# A fitted model's guesses for possibly hypothetical materials

ML-r2SCAN+rVV10 shifted to the HSE06 gap predicts that tetragonal GeTe [P4/nmm, tetragonal] has a refractive index at a wavelength of 589 nm of 4.4.